{"compound": "CrAlSi", "space_group": "Fdd2", "method": "ML-r2SCAN", "ρλ product along the best axis [×10⁻¹⁶ Ω m²]": 18.4}
{"compound": "Y2Cu5Zn12", "space_group": "R-3m", "method": "ML-r2SCAN", "real permittivity ε′ at 633 nm": -11.5}